Machine-learning estimates, not calculations

crystal	space group	case	theory	association energy for N_O(+1) + Na_Zr(-3) → N_O–Na_Zr(-2) [eV]
HfZrO4	Pc	N atom occupying an O site paired with Na substituting for Zr, an ordered alloy	ML-estimated HSE06	1.03